Neural-network predictions for known or invented materials (not calculations):

ML-DFT-r2SCAN run on CuGeS glass (atomic ratio Cu:Ge:S = 42:16:42) (remark: a learned potential made the glass) finished: static dielectric constant = 14.2
ML-DFT-HSE06 run on amorphous Si51Sr31Mg18 oxide (remark: a learned potential made the glass) finished: predicted gap with tail states = 5.39 eV
ML-r2SCAN+rVV10 with HSE06 band edges run on trigonal Pr2O2Se(0001)/tetragonal Zr3GeO8(101) (remark: 4f levels left out) finished: valence offset (film less substrate) = 2.16 eV
ML-DFT-r2SCAN run on Al2 Cu1 Na1 S4 [I-42m] finished: predicted band gap = 2.07 eV
ML-DFT-r2SCAN run on B8 Ge3 Lu2 Os2 W2 [Pc], neutral boron vacancy (V_B), B-rich limit finished: formation energy = 1.03 eV
ML-DFT-r2SCAN run on B6 Ni20 Sc3 [Fm-3m], neutral scandium vacancy (V_Sc), Sc-rich limit finished: formation energy = 3.45 eV
ML-r2SCAN+rVV10 with HSE06 band edges run on cubic Sr3BiN(100)/cubic ZnS(110) finished: valence offset (film less substrate) = 2.36 eV
ML-DFT-r2SCAN run on BeGeN2 [R3c] finished: mean lattice thermal conductivity with one isotope of each element at 300 K by the Boltzmann equation in r2SCAN = 85 W/(m K)
ML-r2SCAN+rVV10 with HSE06 band edges run on Zr3Sn2Se8 [C2/m], Cl on Se's site, in the growth that favours it most (remark: further charges may be stable) finished: formation energy with Fermi level in mid gap = 0.07 eV
ML-r2SCAN+rVV10 run on ML WSi2N4/Sn(100) interface finished: unrelaxed work of separation = 0.33 J/m²
ML-DFT-r2SCAN run on V [Im-3m], dilute La solute finished: heat of solution from its element = 3.38 eV
an ML model of a learned potential run on Si25Sc7.4Sr6.6O47.6N13.4 glass finished: density = 3.12 g/cm³
ML-r2SCAN+rVV10 run on Nb20.6Si5.1Ge4.2O70.1 glass (remark: a learned potential made the glass) finished: formation energy = -2.71 eV/atom
ML-DFT-r2SCAN run on Na5Ti2Si2O9(PO4) [P-1] finished: formation energy = -2.77 eV per atom
ML-DFT-r2SCAN run on Al2 Ba1 La3 Pd8 Sn6 [Pm] finished: predicted band gap = 0.00 eV
ML-r2SCAN+rVV10 with HSE06 band edges run on rhombohedral B6P(10-11)/tetragonal HfSiO4(100) finished: valence offset (film less substrate) = 3.14 eV